compound; functional; ΔG_seg at grain boundaries [eV]
Al alloyed with Tl (T = 700 K); ML-r2SCAN; -0.75